Surrogate-model predictions

ML-predicted r²SCAN+rVV10 run on Fe(110)/HfC(110) interface (remark: this method has passed no lab check, and failed one on pairs that react) finished: work of separation = 4.7 J m⁻²
ML-predicted r²SCAN+rVV10 run on LiO(0001) on Ba3Nb2O8(0001) finished: work of separation = 1.5 J m⁻²
ML-predicted r²SCAN+rVV10 run on hexagonal GaN(10-10) on cubic HfO2(111) finished: work of separation = 1.7 J m⁻²
ML-predicted r²SCAN+rVV10 run on Mo2C(101) on RbErO2(0001) (remark: this method failed a lab check: work of separation) finished: work of separation = 0.5 J m⁻²
ML-predicted r²SCAN+rVV10 run on Pd2Ge(11-21) on HgCdO2(010) (remark: this method failed a lab check: work of separation) finished: work of separation = 1.4 J m⁻²
ML-predicted r²SCAN+rVV10 run on R-3m Ti5Al2C3(0001) on Fd-3m YRh2(100) finished: work of separation = 4 J m⁻²
ML-predicted r²SCAN+rVV10 run on LiZn(111) on RbNdSe2(0001) (remark: this method failed a lab check: work of separation) finished: work of separation = 0.5 J m⁻²
ML-predicted r²SCAN+rVV10 run on MoP(10-10) on NdCd(111) finished: work of separation = 2.5 J m⁻²
ML-predicted r²SCAN+rVV10 run on Mg(0001)/CaO(110) interface (remark: this method failed a lab check: a work of adhesion's change between two substrates) finished: work of separation = 1.3 J m⁻²
ML-predicted r²SCAN+rVV10 run on MgAu(110) on ThTe(100) finished: work of separation = 2.5 J m⁻²
ML-predicted r²SCAN+rVV10 run on P63/mmc Tc(10-10) on C2/m Nb6C5(110) finished: work of separation = 4.9 J m⁻²
ML-predicted r²SCAN+rVV10 run on La(001)/NbN(110) interface (remark: this method has passed no lab check, and failed one on pairs that react) finished: work of separation = 3.1 J m⁻²
ML-predicted r²SCAN+rVV10 run on Zr2InN(0001) on BaMoO3(100) finished: work of separation = 3.6 J m⁻²
ML-predicted r²SCAN+rVV10 run on rhombohedral Al2O3(0001) on PbBr2(001) finished: work of separation = 0.9 J m⁻²
ML-predicted r²SCAN+rVV10 run on CuAu(101) on Al2O3(11−20) (corundum structure) (remark: this method failed a lab check: a work of adhesion's change between two substrates) finished: work of separation = 1.2 J m⁻²
ML-predicted r²SCAN+rVV10 run on BaGeF6(10-10) on BaSe(100) finished: work of separation = 0.3 J m⁻²